Machine-learning estimates, not calculations

[ML-r2SCAN+rVV10] I4/mmm In(101) on I-42d ZnGeAs2(100) (remark: this method failed a lab check: work of separation): work of separation = 1.18 J m-2
[ML-r2SCAN+rVV10] Re(0001)/BaS(100) junction (remark: this method failed a lab check: work of separation): work of separation = 1.27 J m-2
[ML-r2SCAN+rVV10] YZn(100)/Ni₂Si(100) junction: work of separation = 4.01 J m-2
[ML-r2SCAN+rVV10] NaCl(100)/CuCl(100) junction: work of separation = 0.42 J m-2
[ML-r2SCAN+rVV10] SiO₂(001) (P4₁2₁2)/BiGaO₃(100) junction: work of separation = 2.35 J m-2
[ML-r2SCAN+rVV10] NbRu(110)/bcc W(100) junction: work of separation = 5.76 J m-2
[ML-r2SCAN+rVV10] Cs₂S₃(010)/rhombohedral LaAlO₃(10-14) junction: work of separation = 0.4 J m-2
[ML-r2SCAN+rVV10] Ta(100)/FePt(101) junction: work of separation = 4.5 J m-2
[ML-r2SCAN+rVV10] NbRh₃(100)/Zn₂SnO₄(001) [spinel (100)] junction (remark: this method failed a lab check: work of separation): work of separation = 2.75 J m-2
[ML-r2SCAN+rVV10] LaZn₅(11-21)/SrTl(111) junction: work of separation = 1.64 J m-2
[ML-r2SCAN+rVV10] Pm-3n Mo3Ge(100) on I4/mcm Fe2B(101): work of separation = 3.91 J m-2
[ML-r2SCAN+rVV10] P4/mmm TiAl(001) on Pm-3m ScPt(110): work of separation = 3.66 J m-2
[ML-r2SCAN+rVV10] CoSi(110)/Rb₂Te(110) junction (remark: this method failed a lab check: work of separation): work of separation = 0.72 J m-2
[ML-r2SCAN+rVV10] RbCl(100)/cubic ZnS(100) junction: work of separation = 0.41 J m-2
[ML-r2SCAN+rVV10] NbAs(101)/Sc₃InN(110) junction: work of separation = 2.69 J m-2
[ML-r2SCAN+rVV10] P63/mmc PtSb(10-10) on P4/mmm CuAu(110): work of separation = 1.7 J m-2
[ML-r2SCAN+rVV10] Ca(100)/YP(100) junction: work of separation = 1.28 J m-2
[ML-r2SCAN+rVV10] Ce(111)/tetragonal zirconia-type ZrO₂(101) (remark: this method failed a lab check: a work of adhesion's change between two substrates): work of separation = 1.72 J m-2
[ML-r2SCAN+rVV10] HoS(100)/InOF(100) junction (remark: this method failed a lab check: work of separation): work of separation = 2.5 J m-2
[ML-r2SCAN+rVV10] GaPO₄(10-10)/Ba₃V₂O₈(0001) junction: work of separation = 0.45 J m-2
[ML-r2SCAN+rVV10] Fm-3m NbN(100) on P4/nmm BaHI(001) (remark: this method failed a lab check: work of separation): work of separation = 0.36 J m-2
[ML-r2SCAN+rVV10] Fm-3m PaN(111) on Pnma LaLuO3(001) (remark: this method failed a lab check: work of separation): work of separation = 2.16 J m-2
[ML-r2SCAN+rVV10] Fm-3m LaTe(100) on P4/nmm PrOCl(001) (remark: this method failed a lab check: work of separation): work of separation = 0.37 J m-2
[ML-r2SCAN+rVV10] Ni₅Ge₃(110)/Fe(110) junction: work of separation = 3.54 J m-2
[ML-r2SCAN+rVV10] AlN(0001)A/cubic HfO₂(111) junction: work of separation = 2.64 J m-2
[ML-r2SCAN+rVV10] RuO₂(100)/BiGaO₃(001) junction (remark: this method failed a lab check: work of separation): work of separation = 1.16 J m-2
[ML-r2SCAN+rVV10] P6/mmm HfB2(10-11) on Fm-3m CoO(100) (remark: this method failed a lab check: work of separation): work of separation = 1.84 J m-2
[ML-r2SCAN+rVV10] Na(100)/LaPd₃(100) junction: work of separation = 1.76 J m-2
[ML-r2SCAN+rVV10] Im-3m Li(110) on Pnma Sr3SiO(010) (remark: this method failed a lab check: work of separation): work of separation = 1.02 J m-2
[ML-r2SCAN+rVV10] FePt(101)/MgO₂H₂(0001) junction (remark: this method failed a lab check: work of separation): work of separation = 0.39 J m-2
[ML-r2SCAN+rVV10] I-4 Zr3Te(110) on Fm-3m Ag(100): work of separation = 2.7 J m-2
[ML-r2SCAN+rVV10] Fm-3m YH2(110) on Fd-3m LaMg2(110): work of separation = 1.85 J m-2